## Ca3BN3 (space group P4/mmm)
ML-r²SCAN results
mean lattice thermal conductivity with one isotope of each element at 300 K by the Boltzmann equation in r2SCAN: 9.6 W/(m K)